Rough figures, taken from calculations and perturbed at random

wurtzite GaN, As on N's site next to interstitial Be
functional: approximate HSE06
remark: the host may rearrange around As_N–Be_i(0)
+2/0 transition level relative to the CBM (downward): 0.88 eV

ferroelectric orthorhombic HfO2, substitutional F on the O site in the first coordination shell of the Sr_Hf substitutional defect
functional: approximate HSE06
association energy for F_O(-1) + Sr_Hf(-2) → F_O–Sr_Hf(-3): 0.14 eV